{"compound": "amorphous SiO2/HfO2 gate stack with 75% Pa–25% Te oxide dipole layer", "method": "ML-r²SCAN", "remark": "a learned potential made the glass; this method failed a lab check; the HfO2 is largely crystalline", "threshold shift [V]": -0.392}
{"compound": "amorphous SiO2/HfO2 with an oxide layer of 75% Cs and 25% P", "method": "ML-r²SCAN", "remark": "a learned potential made the glass; this method failed a lab check; the HfO2 is largely crystalline", "threshold shift [V]": -1.812}
{"compound": "amorphous SiO2/HfO2 with an oxide layer of 50% Ga and 50% Be", "method": "ML-r²SCAN", "remark": "a learned potential made the glass; this method failed a lab check; the HfO2 is largely crystalline", "threshold shift [V]": 0.128}
{"compound": "amorphous SiO2/HfO2 with an oxide layer of 75% Ti and 25% Ca", "method": "ML-r²SCAN", "remark": "a learned potential made the glass; this method failed a lab check; the HfO2 is largely crystalline", "threshold shift [V]": -0.266}
{"compound": "amorphous SiO2/HfO2 gate stack with 50% U–50% Zr oxide dipole layer", "method": "ML-r²SCAN", "remark": "a learned potential made the glass; this method failed a lab check; the HfO2 is largely crystalline", "threshold shift [V]": -0.174}
{"compound": "amorphous SiO2/HfO2 gate stack with 75% Be–25% Eu oxide dipole layer", "method": "ML-r²SCAN", "remark": "a learned potential made the glass; this method failed a lab check; the HfO2 is largely crystalline", "threshold shift [V]": -0.065}
{"compound": "amorphous SiO2/HfO2 with an oxide layer of 75% Nd and 25% Al", "method": "ML-r²SCAN", "remark": "a learned potential made the glass; this method failed a lab check; the HfO2 is largely crystalline", "threshold shift [V]": -0.455}
{"compound": "amorphous SiO2/HfO2 with an oxide layer of 50% Li and 50% Pa", "method": "ML-r²SCAN", "remark": "a learned potential made the glass; this method failed a lab check; the HfO2 is largely crystalline", "threshold shift [V]": -0.590}
{"compound": "amorphous SiO2/HfO2 gate stack with 50% Tm–50% W oxide dipole layer", "method": "ML-r²SCAN", "remark": "a learned potential made the glass; this method failed a lab check; the HfO2 is largely crystalline", "threshold shift [V]": -0.120}
{"compound": "stack with a mixed oxide of barium (50%) and phosphorus (50%) between amorphous SiO2 and amorphous HfO2 at a coverage of 3.6×10¹⁴ cations/cm²", "method": "ML-r²SCAN", "remark": "a learned potential made the glass; this method failed a lab check; the HfO2 is largely crystalline", "threshold shift [V]": -0.846}
{"compound": "amorphous SiO2/HfO2 with an oxide layer of 75% Ag and 25% Ti", "method": "ML-r²SCAN", "remark": "a learned potential made the glass; this method failed a lab check; the HfO2 is largely crystalline", "threshold shift [V]": -0.859}
{"compound": "amorphous SiO2/HfO2 gate stack with 50% Eu–50% La oxide dipole layer", "method": "ML-r²SCAN", "remark": "a learned potential made the glass; this method failed a lab check; the HfO2 is largely crystalline", "threshold shift [V]": -0.547}